Machine-learning estimates, not calculations

1. P6₃/mmc LiO(10-12)/F-43m AlP(110) interface: ML-predicted r²SCAN+rVV10 work of separation 2.7 J/m²
2. R-3m Ba₃Nb₂O₈(01-12)/Fm-3m LiBr(100) interface: ML-predicted r²SCAN+rVV10 work of separation 0.6 J/m²
3. Fm-3m Rh2P(110) on P4/nmm ThOS(001): ML-predicted r²SCAN+rVV10 (remark: this method failed a lab check: work of separation) work of separation 1.2 J/m²
4. Cmcm NbB(010)/P6/mmm BaAg₅(11-21) interface: ML-predicted r²SCAN+rVV10 work of separation 2.5 J/m²
5. P-62m Pd₂Si(10-10)/P4/nmm BaHI(001) interface: ML-predicted r²SCAN+rVV10 (remark: this method failed a lab check: work of separation) work of separation 0.6 J/m²
6. Be(0001) on antifluorite-type Na₂O(110): ML-predicted r²SCAN+rVV10 (remark: this method failed a lab check: a work of adhesion's change between two substrates) work of separation 1.4 J/m²
7. Pnma PtGe(011)/P-3m1 Zr₅Te₆(10-10) interface: ML-predicted r²SCAN+rVV10 work of separation 1.2 J/m²
8. P4/mmm CuAu(001)/Pnma LaAsTe(001) interface: ML-predicted r²SCAN+rVV10 (remark: this method failed a lab check: work of separation) work of separation 1.9 J/m²
9. I4/mcm Hf₂Si(001)/Fm-3m SnTe(110) interface: ML-predicted r²SCAN+rVV10 (remark: this method failed a lab check: work of separation) work of separation 2.3 J/m²
10. P6₃/mmc Ta₂AlC(0001)/P4/nmm ZrS(001) interface: ML-predicted r²SCAN+rVV10 work of separation 2.7 J/m²
11. P21/m Pt6Si5(001) on Fm-3m NaCl(110): ML-predicted r²SCAN+rVV10 (remark: this method failed a lab check: work of separation) work of separation 0.5 J/m²
12. P63/mcm Zr5Si3(10-10) on I-42d ZnSnP2(110): ML-predicted r²SCAN+rVV10 (remark: this method failed a lab check: work of separation) work of separation 2.8 J/m²